| Crystal | Theory | Remark | Formation energy per atom (E_form) [eV per atom] |
|---|---|---|---|
| amorphous Ta30Fe61P9 | ML-r2SCAN | a learned potential made the glass | -0.02 |
| amorphous H41Si36C23 (2.086 g/cc) | ML-r2SCAN+rVV10 | a learned potential made the glass | 0.06 |
| amorphous Ta71Co17B12 | ML-r2SCAN | a learned potential made the glass | -0.01 |
| amorphous 50.4In2O3-16.8Al2O3-23SnO2-9.7Ga2O3 (mol%) | ML-r2SCAN+rVV10 | a learned potential made the glass | -2.06 |
| amorphous 91.1ZnO-3.1In2O3-4.2SnO2-1.6Ga2O3 (mol%) | ML-r2SCAN+rVV10 | a learned potential made the glass | -1.58 |
| amorphous 26.7P2O5-51.9HfO2-12.6Ta2O5-8.9Sc2O3 (mol%) | ML-r2SCAN+rVV10 | a learned potential made the glass | -3.13 |
| amorphous 75.8GeO2-24.2Ta2O5 (mol%) | ML-r2SCAN+rVV10 | a learned potential made the glass | -2.27 |
| amorphous 82.4BaO-17.6Ta2O5 (mol%) | ML-r2SCAN+rVV10 | a learned potential made the glass | -3.18 |
| amorphous 87HfO2-13SrO (mol%) | ML-r2SCAN+rVV10 | a learned potential made the glass | -3.71 |
| amorphous Sb25Te57Se18 | ML-r2SCAN+rVV10 | a learned potential made the glass | 0.00 |
| amorphous Ge24Sn10S66 | ML-r2SCAN+rVV10 | a learned potential made the glass | -0.28 |
| amorphous Ti30Si70 | ML-r2SCAN | a learned potential made the glass | -0.22 |
| amorphous In20Ge8Ga56Te16 | ML-r2SCAN+rVV10 | a learned potential made the glass | 0.02 |
| amorphous Sb31Si11Te58 | ML-r2SCAN+rVV10 | a learned potential made the glass | 0.02 |
| amorphous Mg55Sn40Al5 oxide | ML-r2SCAN+rVV10 | a learned potential made the glass | -2.36 |
| amorphous 84.4HfO2-11.1P2O5-4.4TiO2 (mol%) | ML-r2SCAN+rVV10 | a learned potential made the glass | -3.43 |